Output of a DFT surrogate for real and hypothetical materials (not calculations).

Calculations on the interface of AgTaO3 with K0.5Ag0.5Ta0.5Nb0.5O3 on KTaO3(001) with an ML model of a dielectric-dependent hybrid + SOC (remark: this method failed a lab check) yield a VBO (AgTaO3 relative to K0.5Ag0.5Ta0.5Nb0.5O3) of 0.26 eV.

With an ML model of a dielectric-dependent hybrid + SOC, we obtain for the interface of Sr0.5Pb0.5TiO3 with LaAl0.75In0.25O3 on PrScO3(001) (remark: this method failed a lab check) a VBO (Sr0.5Pb0.5TiO3 relative to LaAl0.75In0.25O3) of 1.00 eV.

With an ML model of a dielectric-dependent hybrid + SOC, we obtain for the interface of BaHf0.75Ti0.25O3 with Ba0.5Sr0.5Zr0.5Sn0.5O3 on PrScO3(001) (remark: this method failed a lab check) a VBO (BaHf0.75Ti0.25O3 relative to Ba0.5Sr0.5Zr0.5Sn0.5O3) of 0.41 eV.

With an ML model of a dielectric-dependent hybrid + SOC, we obtain for the interface of BiYO3 with BaSnO3 on Sr0.5Pb0.5ZrO3(001) (remark: this method failed a lab check) a VBO (BiYO3 relative to BaSnO3) of 1.47 eV.

Calculations on the interface of KTaO3 with SrSnO3 on AgTaO3(001) with an ML model of a dielectric-dependent hybrid + SOC (remark: this method failed a lab check) yield a VBO (KTaO3 relative to SrSnO3) of 0.42 eV.

With an ML model of a dielectric-dependent hybrid + SOC, we obtain for LaLuO3/Ba0.5Pb0.5TiO3 on SrTiO3(001) (remark: this method failed a lab check) a VBO (LaLuO3 relative to Ba0.5Pb0.5TiO3) of -0.43 eV.

Calculations on the interface of NaTaO3 with BiAlO3 on Sr0.5Ca0.5HfO3(001) with an ML model of a dielectric-dependent hybrid + SOC (remark: this method failed a lab check) yield a VBO (NaTaO3 relative to BiAlO3) of -0.54 eV.

With an ML model of a dielectric-dependent hybrid + SOC, we obtain for the interface of BaTi0.5Ge0.5O3 with PbZr0.5Ti0.5O3 on SrZrO3(001) (remark: this method failed a lab check) a VBO (BaTi0.5Ge0.5O3 relative to PbZr0.5Ti0.5O3) of -0.69 eV.